These calculated values have been blurred a little, so none is exact

## c-Si, zinc replacing a silicon atom paired with a sodium atom at an interstitial site
approximate HSE06 results
remark: at or just beyond a band edge in HSE06
transition level above valence band (+1/0): 0.27 eV